# Machine-learning estimates (not calculations)

* ScAlN<sub>2</sub>(010) [Pmc2<sub>1</sub>] [wurtzite (10-10)]/CaMg<sub>2</sub>Bi<sub>2</sub>(0001) [P-3m1]: ML-r2SCAN+rVV10 (remark: this method failed a lab check) separation work 1.46 J/m²